Neural-network predictions

Cu3 Mg2 O5 (Cmmm, no. 65), neutral Va_Cu center, Cu-rich conditions by ML-r²SCAN → defect formation energy 1.63 eV
Mg1 Y1 Zn1 (P4mm, no. 99), neutral Va_Y center, Y-rich conditions by ML-r²SCAN → defect formation energy 2.18 eV
Ga1 Pd1 Sr1 (P1, no. 1), neutral Va_Pd center, Pd-rich conditions by ML-r²SCAN → defect formation energy 1.73 eV
Al3 C4 La1 Si1 (I4/m, no. 87), neutral Va_Al center, Al-rich conditions by ML-r²SCAN → defect formation energy 4.39 eV
Ba2 Ga1 Nb1 O6 (R-3m, no. 166), neutral Va_O center, O-rich conditions by ML-r²SCAN → defect formation energy 5.47 eV
Ag3 Ga1 Na1 O12 Ta3 (R-3, no. 148), neutral Va_O center, O-rich conditions by ML-r²SCAN → defect formation energy 0.94 eV
C2 F3 Li1 N4 Y2 (C2/c, no. 15), neutral Va_Li center, Li-rich conditions by ML-r²SCAN → defect formation energy 4.42 eV
Ir1 Si2 (Fddd, no. 70), neutral Va_Si center, Si-rich conditions by ML-r²SCAN → defect formation energy 1.46 eV
B2 Ca3 N4 (R-3m, no. 166), neutral Va_N center, N-rich conditions by ML-r²SCAN → defect formation energy 4.29 eV
Cu1 Er2 Ge4 O12 (P-1, no. 2), neutral Va_Ge center, Ge-rich conditions by ML-r2SCAN+U → defect formation energy 8.84 eV
Fr1 La1 O6 Si2 (Pmn21, no. 31), neutral Va_O center, O-rich conditions by ML-r²SCAN → defect formation energy 5.52 eV
Cd1 In1 La1 Se4 (Imma, no. 74), neutral Va_Se center, Se-rich conditions by ML-r2SCAN+rVV10 → defect formation energy 2.09 eV